Learned estimates of DFT results for possibly hypothetical materials

Crystal & Space group & Case & Method & Remark & (0/−1) acceptor level above the valence band [eV] \\
\hline
zinc diphosphide (ZnP$_2$) & P4$_3$2$_1$2, no. 96 & Si$_{P}$ center & ML-DD-RSH-CAM & further charges may be stable & 0.87 \\
Ga35BN36 & P3m1 & Ni on Ga's site & ML-r2SCAN with HSE06 band edges & further charges may be stable & 1.88 \\
Cs$_2$LaPuS$_4$ & P2/m, no. 10 & O$_{S}$ center & ML-r2SCAN with HSE06 band edges & further charges may be stable & 2.39 \\
CaSnF6 & P42/mcm & interstitial F & ML-r2SCAN with HSE06 band edges & further charges may be stable & 2.88 \\
CaMg$_2$Bi$_2$ & P-3m1, no. 164 & Pb$_{Bi}$ center & ML-r2SCAN+rVV10 with HSE06 band edges & further charges may be stable & 0.01 \\
copper(I) tetrathiomolybdate (Cu$_2$MoS$_4$) & P-42m, no. 111 & Se$_{Mo}$ center & ML-HSE & further charges may be stable & 1.59 \\
Zn$_2$GeSiP$_4$ & I-4, no. 82 & C$_{P}$ center & ML-r2SCAN with HSE06 band edges & further charges may be stable & 0.03 \\
AgBi$_2$Se$_3$I & P2$_1$/m, no. 11 & O$_{Bi}$ center & ML-HSE & further charges may be stable & 0.26 \\
Ba$_4$Se$_8$S$_{15}$O$_5$ & P3m1, no. 156 & Se$_{Ba}$ center & ML-DD-RSH-CAM & further charges may be stable & 2.22 \\
RbSb2 & C2/m & Te on Sb's site & ML-r2SCAN+rVV10 with HSE06 band edges & further charges may be stable & 0.46 \\
CsRbAgIn3Te6 & C2/c & Rb vacancy & ML-r2SCAN with HSE06 band edges & further charges may be stable & 0.17 \\
Na$_2$MgCl$_4$ & Cmmm, no. 65 & V$_{Na}$ center & ML-r2SCAN with HSE06 band edges & further charges may be stable & 1.84 \\
BiH$_3$ & R-3, no. 148 & S$_{H}$ center & ML-HSE & further charges may be stable & 1.94 \\
ZnIn$_2$TeS$_3$ & P1, no. 1 & Li$_{Zn}$ center & ML-DD-RSH-CAM & further charges may be stable & 0.37 \\
FeP2 & Pnnm & Si on P's site & ML-r2SCAN with HSE06 band edges & further charges may be stable & 0.70 \\
Cu$_2$ZnGeTe$_3$S & Cm, no. 8 & N$_{S}$ center & ML-HSE & further charges may be stable & 0.04 \\
silver hexafluoroarsenate(V) (AgAsF$_6$) & R-3, no. 148 & F$_{i}$ center & ML-r2SCAN with HSE06 band edges & further charges may be stable & 1.89 \\
beryllium sulphide (BeS) & P6$_3$mc, no. 186 & Cu$_{i}$ center & ML-HSE & further charges may be stable & 3.99 \\
Mg6Bi3As & Ia-3 & C on As's site & ML-HSE & further charges may be stable & 0.09 \\
Sr$_2$(PO$_4$)I & P2$_1$/c, no. 14 & V$_{Sr}$ center & ML-HSE & further charges may be stable & 0.85 \\
RbBS3 & P21/c & Br on S's site & ML-r2SCAN with HSE06 band edges & further charges may be stable & 1.59 \\
DyBi2O4I & P4/mmm & Fe on Dy's site & ML-r2SCAN with HSE06 band edges & further charges may be stable; 4f levels left out & 1.62 \\
YCuMgO$_3$ & P2$_1$/c, no. 14 & Mg$_{i}$ center & ML-DD-RSH-CAM & further charges may be stable & 3.91 \\
ferroelectric orthorhombic hafnia & - & Ta$_{Hf}$ center & ML-r²SCAN & further charges may be stable & 4.97 \\
Tl$_2$HfSe$_3$ & P2$_1$/m, no. 11 & As$_{Se}$ center & ML-r2SCAN+rVV10 with HSE06 band edges & further charges may be stable & 0.00 \\
Sr2AlSiP & P21/m & Si on P's site & ML-r2SCAN+rVV10 with HSE06 band edges & further charges may be stable & 0.47 \\
Y2O3 & Ia-3 & Mg on Y's site & ML-r²SCAN & further charges may be stable & 1.14 \\
Er$_3$CuSnS$_7$ & P6$_3$, no. 173 & Bi$_{S}$ center & ML-r2SCAN with HSE06 band edges & further charges may be stable; 4f levels left out & 1.38 \\
Ba$_3$Y$_4$O$_9$ & R-3m, no. 166 & O$_{i}$ center & ML-r2SCAN with HSE06 band edges & further charges may be stable & 1.86 \\
KSb & P2$_1$/c, no. 14 & Sn$_{Sb}$ center & ML-HSE & further charges may be stable & 0.82 \\
Li$_4$SrP$_2$ & R-3m, no. 166 & V$_{Li}$ center & ML-HSE & further charges may be stable & 0.03 \\
TaO(PO4) & Imm2 & Fe on Ta's site & ML-HSE & further charges may be stable & 0.97 \\